Surrogate-model predictions

Within ML-predicted HSE06 hybrid DFT, Li on Hf's site next to interstitial Ni in monoclinic HfO2 (space group P21/c) is found to have a binding energy (positive if they attract) (Fermi level at the conduction band's bottom) of 0.69 eV.

Sn hopping between interstitial positions in 3C-silicon carbide (charge state 0) was studied in estimated HSE06 hybrid DFT, where its migration barrier equals 2.28 eV.

Ge on Zr's site next to W on Zr's site in monoclinic ZrO2 (space group P21/c) was studied in ML-predicted HSE06 hybrid DFT, where its binding energy (positive if they attract) (Ge_Zr(-2) + W_Zr(+1) → Ge_Zr–W_Zr(-1)) equals 0.57 eV.

Within surrogate HSE06 hybrid DFT, Mg on Si's site next to interstitial F in diamond cubic Si (space group Fd-3m) is found to have a binding energy (positive if they attract) (Mg_Si(0) + F_i(+1) → Mg_Si–F_i(+1)) of 1.64 eV.

The Mg_Al–As_Al center in aluminum nitride was studied in ML-estimated HSE06 hybrid DFT, where its binding energy (positive if they attract) (As_Al(-2) + Mg_Al(-1) → As_Al–Mg_Al(-3)) equals -0.72 eV.

Within estimated HSE06 hybrid DFT, the Crᵢ–In_Ge center in germanium (remark: shallow levels aren't counted) is found to have a transition level above valence band (+1/0) of 0.41 eV.

The Crᵢ–Ca_Al center in corundum (alumina) was studied in estimated HSE06 hybrid DFT (remark: shallow levels aren't counted), where its transition level below conduction band (+2/+1) equals 5.92 eV.